- Ag4 Ca2 F12 Hg1 Mg1 (P21/c): ML-r2SCAN+SOC band gap E_g including spin-orbit coupling (r2SCAN) 1.70 eV